Rough figures, taken from calculations and perturbed at random.

The entry for Sn substituting for Si in plane 4 (site 1, 4 Si neighbors) at the a-Zr0.50Si0.50/Si interface, sample 2 records the approximate r2SCAN (VASP, relaxed) E_seg relative to the bulk as 0.16 eV.
Question: For the Mg–S complex (Mg_Si–S_C) in 4H-SiC, what is the E_bind (isolated defects minus complex) for neutral defects in approximate hybrid DFT (HSE06)? Answer: about 6.17 eV.
Note that the approximate DFT (r2SCAN) upper bound on the 3D migration barrier for diffusion of the W_Ni-V_Ni complex in NiSi (Pnma, orthorhombic) is about 2.3 eV.
If you need the band offset VBM(phosphorene) − VBM(Sb2Te3) for a Sb2Te3/phosphorene heterobilayer (remark: this method failed a lab check: barrier for holes), approximate r2SCAN+rVV10 with HSE06 band edges gives 0.1 eV.
Approximate PBE0 puts the transition level ε(2+/+) measured from the VBM for the B–Sc complex (B_Mg–Sc_Mg) in B1 MgO at 5.76 eV.
The approximate DFT (r2SCAN) value of the impurity segregation energy (interface minus bulk GaAs) for N in place of As at the interface of Al0.25Ga0.75As on GaAs(001) (1.56×10¹⁴ per cm²) is -0.3 eV.
The approximate hybrid DFT (HSE06) value of the E_bind (isolated defects minus complex) for neutral defects for the C–Mg complex (C_B–Mg_B) in c-BN is 5.8 eV.
Approximate r2SCAN (Ansatz, on a learned potential's structure, mesh ang: 32) puts the segregation energy per defect for a Σ17(530) grain boundary in Mo (structure 2) with vacancies at both the loose site and the tight site at about -2.92 eV.
In this work, the E_seg relative to the bulk for substitutional S on Ge site 4, coordinated by 1 Ti, 1 Ge and 2 Si, in atomic layer 1 of the Si0.5Ge0.5/amorphous Ti0.50(Si,Ge)0.50 interface (sample 15) at the approximate r2SCAN (VASP, relaxed) level is -2.3 eV.
Applied to Cl in Pd at 550 K, approximate DFT (r2SCAN) gives the free energy change per solute atom on segregation from the bulk to grain boundaries as about -1.0 eV.
Going by approximate hybrid DFT (HSE06), the metastable transition level ε(3+/2+) measured down from the CBM for Hf on Zr's site next to N on O's site in monoclinic ZrO2 (P21/c) should be 3.81 eV.
Question: For the Ga–vacancy complex (Ga_Zr–V_O) in monoclinic ZrO2, what is the transition level ε(+/-) measured from the VBM in approximate DFT (r2SCAN)? Answer: 2.61 eV.
Checked the approximate DFT (r2SCAN) Eb(sol–vac) (attraction positive) for diffusion of the Cu_Ta-V_Ta complex in Ta (Im-3m, bcc) and got 0.31 eV.
